Calculated results with some random noise added

[approximate HSE06] 4H-SiC (P63mc), P_Si-V_Si complex (remark: P_Si–v_Si(+1) can rearrange into a lower defect; P_Si–v_Si can rearrange into a lower defect; v_Si can rearrange into a lower defect): binding energy of the pair in charge state +1 = 0.4 eV
[approximate HSE06] β-Ga2O3, nearest-neighbor pair of a gallium vacancy and aluminum in place of one gallium atom (remark: Al_Ga–v_Ga can rearrange into a lower defect; v_Ga can rearrange into a lower defect): binding energy for Al_Ga(0) + v_Ga(-3) → Al_Ga–v_Ga(-3) = 0.08 eV
[approximate HSE06] wurtzite BeO, B in place of one Be atom next to a H_i interstitial: neutral binding energy = 4.24 eV
[approximate HSE06] hafnon, HfSiO4, Al_Si-B_Si complex (remark: the host may rearrange around Al_Si–B_Si(+1); Al_Si–B_Si can rearrange into a lower defect): binding energy (positive if they attract) (Fermi level at the valence band's top) = 0.17 eV